# Properties predicted by machine learning for known or invented materials

compound	symmetry	functional	interband contribution to ε2 at 5 eV
Sc16Cr6Ni3IrRh2	#166	ML-r²SCAN	7.8
Ca8NiAu2	#12	ML-r2SCAN+rVV10	3.1
Ga2Cu9Sn	#123	ML-r²SCAN	7.2
Y3Pd4Cu2	#12	ML-r²SCAN	6.4
Ta2HfP	#63	ML-r²SCAN	11
Mn4Rh3Pt	I4/mmm	ML-r²SCAN	7.2
Sc5Zr3	#65	ML-r²SCAN	5.2
Ca4InHf3V8	#71	ML-r²SCAN	6.1